Estimated by a model fitted to DFT

Q: What does surrogate HSE give for a sulfur–vacancy defect pair (S_Ge–Vac_Ge) in zinc-blende Si0.5Ge0.5 (ordered alloy structure)?
A: The complex binding energy for neutral defects (energy released on pairing) is 2.02 eV.

Q: What does ML-predicted r²SCAN give for sulfur interstitial migration in bixbyite Sc2O3 (q=0)?
A: The migration barrier is 1.34 eV.

Task: estimate the ML-predicted HSE result for a fluorine–tin defect pair (F_O–Sn_La) in A-type La2O3 (remark: shallow levels aren't counted).
Answer: transition level (2-/4-) below Ec 0.34 eV

Task: estimate the surrogate HSE result for a calcium–fluorine defect pair (Ca_Zr–F_O) in ordered Hf0.5Zr0.5O2 [Pc] (ordered alloy structure).
Answer: complex binding energy for Fermi level at the host's own trapped hole's level (energy released on pairing) 0.53 eV

Q: What does ML-predicted HSE give for a strontium–tellurium defect pair (Sr_C–Te_Si) in 4H-SiC [P63mc] (remark: shallow levels aren't counted)?
A: The triple donor level (3+/2+) above Ev is 0.19 eV.

Task: estimate the ML-estimated HSE result for a chromium–phosphorus defect pair (Cr_Ge–P_Ge) in Ge.
Answer: complex binding energy for n-type limit, EF = Ec (energy released on pairing) 0.25 eV

Q: What does estimated HSE give for a beryllium–lanthanum defect pair (Be_Sn–La_Sn) in rutile SnO2?
A: The complex binding energy for Be_Sn^{•} + La_Sn^{×} → (Be_Sn–La_Sn)^{•} (energy released on pairing) is 1.95 eV.

Q: What does ML-estimated HSE give for a germanium–zinc defect pair (Ge_C–Zn_C) in cubic diamond (C) (remark: shallow levels aren't counted)?
A: The donor ionization energy (1+/0) is 5.01 eV.

Q: What does ML-r²SCAN give for silicon interstitial migration in zinc-blende BAs (q=0)?
A: The migration barrier is 1.08 eV.

Task: estimate the ML-estimated HSE result for a titanium–nickel defect pair (Ti_Zn–Ni_i) in ZnO.
Answer: complex binding energy for Ti_Zn^{••} + Ni_i^{•} → (Ti_Zn–Ni_i)^{•••} (energy released on pairing) -1.14 eV

Task: estimate the ML-predicted HSE result for a carbon–zirconium defect pair (C_O–Zr_Si) in zircon-type HfSiO4.
Answer: complex binding energy for C_O^{•} + Zr_Si^{×} → (C_O–Zr_Si)^{•} (energy released on pairing) 0.75 eV

Q: What does estimated HSE give for a carbon–phosphorus defect pair (C_N–P_Ga) in GaN?
A: The complex binding energy for C_N′ + P_Ga^{••} → (C_N–P_Ga)^{•} (energy released on pairing) is 1.74 eV.